A fitted model's guesses for possibly hypothetical materials (not calculations)

formula; symmetry; system; method; result
C₃H₄N₂OS; P2₁/c; -; ML-r2SCAN+rVV10 shifted to the HSE06 gap; efficiency of an ideal solar cell 0.5 μm thick by direct absorption 0.0 %
WBiTeSe₂; P312; -; ML-optB88-vdW; volume 27.1 Å³ per atom
BaCoFe₂; Cmcm; -; ML-r²SCAN; resistivity times mean free path along worst axis 92 ×10⁻¹⁶ Ω m²
BaMn₂TiMo₂O₁₀; P2₁/m; -; ML-r2SCAN+U shifted to the HSE06 gap; refractive index at long wavelengths 2.24
LaPtSi; Imm2; -; ML-r²SCAN; highest plasma frequency 3.01 eV
Y₃Ni₂Si₂; Pbcm; -; ML-r²SCAN; net moment 0.003 μB per atom
erbium monosilicate (Er₂SiO₅); C2/c; -; ML-r2SCAN with spin–orbit coupling; conduction spin splitting 0.0 meV
CaMg₄S₅; C2/m; at 300 K; ML-r²SCAN; isochoric heat capacity 2.01 MJ/(m³ K)
Y₂Sc₃; R3̄m; -; ML-r²SCAN; plasmonic quality −ε1/ε2 at 633 nm 0.16
BaAgVS4; P21/m; -; ML-r2SCAN+rVV10 and r2SCAN; total infrared intensity 1690 km/mol
Na₂PtCu; P2₁/m; -; ML-r²SCAN; net moment 0.000 μB per atom
C₄H₆BAlF₅O₂; C2/c; -; ML-r2SCAN+rVV10 and HSE06; highest polar longitudinal frequency 3284 cm-1
AgNb₄O₉(AsO₄); Cmcm; -; ML-r²SCAN; electron density of states mass 2.14 m_e
Y₂Rh₃PtGa₄; P4̄m2; -; ML-r²SCAN; elastic constant (C66) 48.3 GPa
Pm₃CuIn; P3̄; -; ML-r²SCAN; Debye temperature 186 K
Ac4Mn2Sn2Ge3; Ibam; -; ML-r²SCAN; states at Fermi level 0.351 per eV per atom